Machine-learning estimates, not calculations

Al3Sc(111) on CaMoO4(112) (scheelite structure) | ML-r²SCAN+rVV10 (remark: this method failed a lab check: a work of adhesion's change between two substrates) | ideal work of separation: 0.9 J/m2
α-Ta(110)/tetragonal La2O2Te(103) | ML-r²SCAN+rVV10 (remark: this method failed a lab check: work of separation) | ideal work of separation: 1.7 J/m2
rock-salt PaN(111)/cubic TbHg(100) | ML-r²SCAN+rVV10 | ideal work of separation: 3 J/m2
tetragonal AgAlSe2(110)/cubic AlAs(110) | ML-r²SCAN+rVV10 | ideal work of separation: 0.7 J/m2
fcc Pt(111)/fcc Au(100) | ML-r²SCAN+rVV10 | ideal work of separation: 3.2 J/m2
cubic PdCu3(110)/cubic TbHg(110) | ML-r²SCAN+rVV10 | ideal work of separation: 3.2 J/m2
β′-TaRu(110)/tetragonal PrOI(001) | ML-r²SCAN+rVV10 (remark: this method failed a lab check: work of separation) | ideal work of separation: 0.4 J/m2
fluorite-type PtIn2(110)/orthorhombic LaCrO3(100) | ML-r²SCAN+rVV10 (remark: this method failed a lab check: work of separation) | ideal work of separation: 1.2 J/m2
hexagonal SrAgP(0001)/trigonal SrZn2As2(0001) | ML-r²SCAN+rVV10 | ideal work of separation: 1.2 J/m2
hexagonal Hf(10-11)/rhombohedral SbI3(0001) | ML-r²SCAN+rVV10 (remark: this method failed a lab check: work of separation) | ideal work of separation: 1.7 J/m2
orthorhombic Ti3B4(001)/tetragonal Ti4O5(100) | ML-r²SCAN+rVV10 | ideal work of separation: 2.6 J/m2
P-3m1 CaMg2As2(0001) on R-3m Bi2Se3(0001) | ML-r²SCAN+rVV10 | ideal work of separation: 0.7 J/m2
hexagonal WS2(0001)/sulvanite-type Cu3VSe4(110) | ML-r²SCAN+rVV10 | ideal work of separation: 0.4 J/m2
cubic ZrRu(110)/tetragonal ScVO4(101) | ML-r²SCAN+rVV10 (remark: this method failed a lab check: work of separation) | ideal work of separation: 2.3 J/m2
fcc Cu(111)/orthorhombic BaPdS2(010) | ML-r²SCAN+rVV10 (remark: this method failed a lab check: work of separation) | ideal work of separation: 1.1 J/m2
tetragonal CuAl2(110)/β-BeO2H2(101) | ML-r²SCAN+rVV10 (remark: this method failed a lab check: work of separation) | ideal work of separation: 1 J/m2
NaCl-type HoS(100)/cubic LaZn(100) | ML-r²SCAN+rVV10 | ideal work of separation: 1.6 J/m2
orthorhombic PbO(100)/orthorhombic Ca2Ga2O5(010) | ML-r²SCAN+rVV10 | ideal work of separation: 0.5 J/m2
Sr(001)/BeAl2O4(100) | ML-r²SCAN+rVV10 (remark: this method failed a lab check: a work of adhesion's change between two substrates) | ideal work of separation: 2.1 J/m2
Na(110)/LiYF4(101) | ML-r²SCAN+rVV10 (remark: this method failed a lab check: a work of adhesion's change between two substrates) | ideal work of separation: 0.4 J/m2
cubic LaPb3(110)/cubic V3Ge(100) | ML-r²SCAN+rVV10 | ideal work of separation: 2.3 J/m2
P-4m2 AlInAs2(001) [zincblende (100)] on I-4 ZnGa2Te4(100) | ML-r²SCAN+rVV10 | ideal work of separation: 0.4 J/m2
delafossite PtCoO2(0001)/fcc Cu(110) | ML-r²SCAN+rVV10 | ideal work of separation: 4.8 J/m2
P63/mmc PtSn(10-11) on Pm-3m TiRu(100) | ML-r²SCAN+rVV10 | ideal work of separation: 4.2 J/m2